Surrogate-model predictions (not calculations):

When monoclinic Ca2AcSbO6 [P21/c] is calculated with ML-r2SCAN meta-GGA, the estimated band gap is 4.27 eV.

When the interface of Sr0.5Pb0.5Zr0.5Sn0.5O3 with AgTaO3 on a (001) K0.5Na0.5TaO3 substrate is calculated with an ML model of a dielectric-dependent hybrid+SOC (remark: this method failed a lab check), the electron barrier from the first layer into the second is -1.04 eV.

We ran ML-r²SCAN+rVV10 on AuSO4 [Pbca] and found that its mean electron effective mass is 12.8 m_e.

When triclinic LaFeN3 [P-1] is calculated with ML-r²SCAN, quasi-harmonic to first order, the mean linear thermal expansion at 300 K by r2SCAN is 9.7 10⁻⁶/K.

We ran ML-r²SCAN+U on tetragonal Mn4Al2Rh2O13 [I4mm] and found that its formation energy is -2.02 eV/atom.

We ran ML-r2SCAN meta-GGA on the (001) surface of Ag3Zn2Al2 [P-1] and found that its work function is 4.33 eV.

When ScB12 on 6H-SiC(0001) is calculated with ML-r2SCAN meta-GGA, the interface energy is 1.36 J/m².

We ran ML-r²SCAN with HSE06 band edges on FeAl on c-BN(110) (remark: this method failed a lab check) and found that its electron barrier is 2.79 eV.